compound & space group & theory & F_vib(600 K) [meV/atom] \\
\hline
ErGaPS5 & C2/m & ML-r2SCAN meta-GGA & -118 \\